TaOF<sub>3</sub> in #2 was studied in ML-r2SCAN+rVV10, where its hole effective mass equals 5.6 m_0.